{"formula": "CdTmCs3TeSe3", "sg": "Immm, No. 71", "xc": "ML-r²SCAN and r²SCAN+rVV10", "ion-clamped dielectric constant": 4.49}
{"formula": "Cu3Nd10Ca2O20", "sg": "P2_1, No. 4", "xc": "ML-HSE06", "ion-clamped dielectric constant": 4.16}
{"formula": "Ba3GeO6", "sg": "P2_1/c, No. 14", "xc": "ML-r²SCAN and HSE06", "ion-clamped dielectric constant": 3.55}
{"formula": "lanthanum gallate", "sg": "P6_3/mmc, No. 194", "xc": "ML-r2SCAN", "r2SCAN high-frequency relative permittivity": 4.25}
{"formula": "sodium ditelluride", "sg": "P-62m, No. 189", "xc": "ML-r2SCAN", "ion-clamped dielectric constant": 6.12}
{"formula": "NiHfN2", "sg": "R-3m", "xc": "ML-r²SCANh", "ion-clamped dielectric constant": 9.1}
{"formula": "Ti6ThPoO16", "sg": "P2, No. 3", "xc": "ML-r2SCAN", "ion-clamped dielectric constant": 6.06}
{"formula": "B2 barium selenide", "xc": "ML-HSE06", "ion-clamped dielectric constant": 5.93}
{"formula": "Ga8Zn6PbSe20", "sg": "P1, No. 1", "xc": "ML-HSE06", "ion-clamped dielectric constant": 6.88}
{"formula": "Ca3Cu4BiAs3O13", "sg": "Cmc21", "xc": "ML-r²SCANh", "ion-clamped dielectric constant": 4.16}
{"formula": "Sn2B2O7", "sg": "C2/m, No. 12", "xc": "ML-r2SCAN", "r2SCAN high-frequency relative permittivity": 3.65}
{"formula": "PaY2Rb2S6", "sg": "C2/m, No. 12", "xc": "ML-HSE06", "ion-clamped dielectric constant": 4.22}
{"formula": "La2O2Te3I2", "sg": "P-3m1, No. 164", "xc": "ML-r²SCAN+rVV10 and HSE06", "ion-clamped dielectric constant": 7.34}
{"formula": "FeSb2S4", "sg": "Pnma, No. 62", "xc": "ML-HSE06", "ion-clamped dielectric constant": 9.4}
{"formula": "RhKGeSeS3", "sg": "R-3, No. 148", "xc": "ML-r²SCAN and r²SCAN+rVV10", "ion-clamped dielectric constant": 6.78}
{"formula": "N2S3O5", "sg": "P21/c", "xc": "ML-r2SCAN", "ion-clamped dielectric constant": 2.87}
{"formula": "Cu2Zn4TeO8", "sg": "R-3c, No. 167", "xc": "ML-r2SCAN", "ion-clamped dielectric constant": 5.48}
{"formula": "CdMg2As2", "sg": "P3m1, No. 156", "xc": "ML-r2SCAN", "ion-clamped dielectric constant": 11.2}
{"formula": "NaAgSiF6", "sg": "Pna21", "xc": "ML-r2SCAN", "ion-clamped dielectric constant": 2.08}
{"formula": "Ti2Ru3Sb2", "sg": "R3m", "xc": "ML-HSE06, on the structure from r²SCAN", "ε∞ (HSE06)": 22.1}
{"formula": "RhAsPo", "sg": "P2_13, No. 198", "xc": "ML-HSE06", "ion-clamped dielectric constant": 25.5}
{"formula": "K2SrAc2ZnO6", "sg": "P-1", "xc": "ML-r2SCAN", "r2SCAN high-frequency relative permittivity": 3.42}
{"formula": "C28H10F10", "sg": "P-1, No. 2", "xc": "ML-r²SCAN and r²SCAN+rVV10", "ion-clamped dielectric constant": 3.12}
{"formula": "Li6ZnS4", "sg": "P42/nmc", "xc": "ML-HSE06", "ion-clamped dielectric constant": 3.93}
{"formula": "Al6InSb7", "sg": "P6_3, No. 173", "xc": "ML-r²SCAN and r²SCAN+rVV10", "ion-clamped dielectric constant": 10.5}
{"formula": "SbHgO3", "sg": "R3, No. 146", "xc": "ML-r2SCAN", "r2SCAN high-frequency relative permittivity": 5.35}
{"formula": "Ba4SrSn5O15", "sg": "P4/mmm", "xc": "ML-r2SCAN", "ion-clamped dielectric constant": 4.24}
{"formula": "Pd2AgSc6Ba3Se12", "sg": "P-1, No. 2", "xc": "ML-r2SCAN", "ion-clamped dielectric constant": 9.8}
{"formula": "AgY2KO4", "sg": "P-3m1, No. 164", "xc": "ML-r2SCAN", "r2SCAN high-frequency relative permittivity": 3.88}
{"formula": "carbonyl diazide", "sg": "Pnma, No. 62", "xc": "ML-HSE06", "ion-clamped dielectric constant": 2.52}
{"formula": "BiAgBaSe3", "sg": "P2_1/m, No. 11", "xc": "ML-r²SCAN and r²SCAN+rVV10", "ion-clamped dielectric constant": 8.6}
{"formula": "Li2C6H4O8Ge2·2H2O", "sg": "P-1, No. 2", "xc": "ML-HSE06", "ion-clamped dielectric constant": 2.49}